These calculated values have been blurred a little, so none is exact

formula & symmetry & system & method & remark & result \\
\hline
monoclinic hafnium dioxide & - & nitrogen on the oxygen site adjacent to calcium on the hafnium site & approximate hybrid DFT (HSE06) & the host may rearrange around Ca_Hf–N_O(+5); Ca_Hf–N_O(+5) may not be converged; the host may rearrange around Ca_Hf(0); N_O(+5) may not be converged & pair binding energy (> 0 is attractive) for Ca_{Hf}^0 + N_{O}^5+ → (Ca_{Hf}-N_{O})^5+ 1.35 eV \\
sinoite (disilicon dinitride oxide) & - & nitrogen monovacancy adjacent to boron on the silicon site & approximate hybrid DFT (HSE06) & B_Si–v_N(+2) can rearrange into a lower defect; B_Si–v_N can rearrange into a lower defect; v_N can rearrange into a lower defect & pair binding energy (> 0 is attractive) for B_{Si}^1+ + V_{N}^1+ → (B_{Si}-V_{N})^2+ 3.68 eV \\
α-quartz silicon dioxide & P3221, trigonal & oxygen monovacancy adjacent to aluminum on the silicon site & approximate hybrid DFT (HSE06) & - & pair binding energy (> 0 is attractive) for Al_{Si}^1- + V_{O}^0 → (Al_{Si}-V_{O})^1- -0.09 eV \\
MgO & Fm-3m & B on Mg's site next to Ti on Mg's site & approximate hybrid DFT (HSE06) & B_Mg–Ti_Mg(-2) has rearranged away from the named sites; the host may rearrange around B_Mg–Ti_Mg(-2); some electrons of B_Mg–Ti_Mg(-2) may be the host's own; B_Mg–Ti_Mg can rearrange into a lower defect; some electrons of B_Mg(-2) may be the host's own & pair binding energy (> 0 is attractive) for B_{Mg}^2- + Ti_{Mg}^0 → (B_{Mg}-Ti_{Mg})^2- 1.61 eV \\
tetragonal SrTiO3 & I4/mcm & vacancy of Sr next to a vacancy of Sr & approximate hybrid DFT (HSE06) & sensitive to the host's soft mode; the perfect host can distort, which the reference lacks; v_Sr–v_Sr(-4) may not be converged & pair binding energy (> 0 is attractive) for Fermi level in the middle of the gap -0.25 eV \\
La2O3 & P-3m1 & Be migration by the interstitial mechanism, hexagonal, charge +2 & approximate DFT (r2SCAN) & The lowest form's or the saddle's largest moves, in the smaller cell and then in HSE06, add up to over 0.8 Å, so HSE06's value is less sure & (0 0 1) in-plane migration barrier 0.67 eV \\
alpha-Al2O3 & R-3c & Y on Al's site next to Y on Al's site & approximate hybrid DFT (HSE06) & - & (2+/1+) CTL above the VBM 0.14 eV \\
h-boron nitride & P63/mmc, hexagonal & nitrogen monovacancy adjacent to carbon on the boron site & approximate hybrid DFT (HSE06) & C_B–v_N can rearrange into a lower defect & pair binding energy (> 0 is attractive) for C_{B}^0 + V_{N}^0 → (C_{B}-V_{N})^0 2.04 eV \\
diamond cubic silicon & - & oxygen in an interstitial position adjacent to a substitutional gold impurity & approximate hybrid DFT (HSE06) & - & (0/1-) CTL above the VBM 0.78 eV \\
monoclinic HZO & Pc, monoclinic & tantalum on the hafnium site adjacent to magnesium on the hafnium site, long-range-ordered alloy & approximate hybrid DFT (HSE06) & the host may rearrange around Mg_Hf–Ta_Hf(+1); the host may rearrange around Mg_Hf(0) & pair binding energy (> 0 is attractive) for Mg_{Hf}^0 + Ta_{Hf}^1+ → (Mg_{Hf}-Ta_{Hf})^1+ 0.4 eV \\
zinc-blende ZnS & - & Ar_{i} migration, neutral & approximate hybrid DFT (HSE06) & The lowest form's or the saddle's largest moves, in the smaller cell and then in HSE06, add up to over 0.8 Å, so HSE06's value is less sure & ΔEm for 3D migration 0.06 eV \\
wurtzite aluminum nitride & - & silicon on the aluminum site adjacent to sulfur on the nitrogen site & approximate hybrid DFT (HSE06) & - & pair binding energy (> 0 is attractive) for S_{N}^1+ + Si_{Al}^1+ → (S_{N}-Si_{Al})^2+ -1.01 eV \\